Estimates for ideal, clean interfaces

| Compound | Method | Remark | Work of separation [J/m²] |
|---|---|---|---|
| P-6m2 TaN(10-11) on R-3m NaTmS2(10-14) | estimated r2SCAN+rVV10 | this method failed a lab check: work of separation | 2.26 |
| tetragonal Ti3Ge(110)/cubic CoGa(110) interface | estimated r2SCAN+rVV10 | - | 3.3 |
| P42/mnm TaO2(110) on P-3m1 TiTe2(0001) | estimated r2SCAN+rVV10 | - | 0.5 |
| bcc tungsten(110)/tetragonal CoPt(101) interface | estimated r2SCAN+rVV10 | - | 5.06 |
| hexagonal ruthenium(0001)/tetragonal indium bismuthide (001) interface | estimated r2SCAN+rVV10 | - | 2.24 |
| orthorhombic Hf3AlN(010)/tetragonal Ta2Se(001) interface | estimated r2SCAN+rVV10 | - | 2.05 |
| I4/mmm TiH2(101) on Cmcm ZrGe2(010) | estimated r2SCAN+rVV10 | - | 2.5 |
| Pm-3m TmAu(110) on P4/nmm LaCuOSe(100) | estimated r2SCAN+rVV10 | this method failed a lab check: work of separation | 1.66 |
| orthorhombic Cu2SnTe3(010)/titanium dioxide (101) (P4_2/mnm) interface | estimated r2SCAN+rVV10 | this method failed a lab check: work of separation | 0.29 |
| trigonal discandium carbide (0001)/titanium dioxide (110) (P4_2/mnm) interface | estimated r2SCAN+rVV10 | this method failed a lab check: work of separation | 3.48 |
| hexagonal dysprosium(0001)/cubic lithium selenide (111) interface | estimated r2SCAN+rVV10 | this method failed a lab check: work of separation | 0.8 |
| cubic scandium trialuminide (111)/cubic zinc selenide (110) interface | estimated r2SCAN+rVV10 | this method failed a lab check: work of separation | 0.97 |
| tetragonal Mn2Au(001)/hcp erbium(10-11) interface | estimated r2SCAN+rVV10 | - | 2.91 |
| orthorhombic nickel monosilicide (111)/orthorhombic Nb5B6(010) interface | estimated r2SCAN+rVV10 | - | 4.76 |
| D03 triiron aluminide (100)/hexagonal scandium diboride (11-20) interface | estimated r2SCAN+rVV10 | - | 4.36 |
| tetragonal CoGa3(001)/B2 ErMg(100) interface | estimated r2SCAN+rVV10 | - | 3.19 |
| hexagonal cobalt(10-11)/monoclinic lutetium niobate (110) interface | estimated r2SCAN+rVV10 | this method failed a lab check: work of separation | 1.19 |
| trigonal barium zincate (01-12)/tetragonal cadmium germanium arsenide (101) interface | estimated r2SCAN+rVV10 | - | 0.78 |
| titanium disilicide (001) (Cmcm)/cubic BaMoO3(110) interface | estimated r2SCAN+rVV10 | - | 1.6 |
| zircon-type terbium vanadate (100)/xenotime terbium phosphate (100) interface | estimated r2SCAN+rVV10 | - | 1.67 |
| bcc cesium(100)/tetragonal silver gallium selenide (101) interface | estimated r2SCAN+rVV10 | this method failed a lab check: work of separation | 1.12 |
| tetragonal zinc germanium phosphide (101)/orthorhombic magnesium heptaboride (001) interface | estimated r2SCAN+rVV10 | - | 1.96 |
| cubic Cu3Au(100)/tetragonal CuMnAs(100) interface | estimated r2SCAN+rVV10 | - | 2.64 |
| Pnma Ru4Si3(001) on Fm-3m Au(110) | estimated r2SCAN+rVV10 | - | 3.05 |
| Fm-3m NbN(100) on F-43m ZnTe(100) | estimated r2SCAN+rVV10 | this method failed a lab check: work of separation | 0.99 |
| orthorhombic Cs2P3(111)/cubic ScPtSb(110) interface | estimated r2SCAN+rVV10 | - | 0.84 |
| P-1 Bi4O7(010) on P-3m1 CaCd2As2(0001) | estimated r2SCAN+rVV10 | - | 0.66 |
| orthorhombic Ti6Ge5(010)/hexagonal terbium(0001) interface | estimated r2SCAN+rVV10 | - | 2.97 |
| L21 Co2FeAl(111)/cubic HoTl(111) interface | estimated r2SCAN+rVV10 | - | 3.41 |
| cubic ScPd3(110)/hexagonal LiPd(10-10) interface | estimated r2SCAN+rVV10 | - | 3.47 |
| tetragonal CuAu(101)/body-centered tetragonal indium(101) interface | estimated r2SCAN+rVV10 | - | 1.81 |
| indium monoselenide (0001) (P-6m2)/hexagonal aluminum nitride (0001)A interface | estimated r2SCAN+rVV10 | - | 0.32 |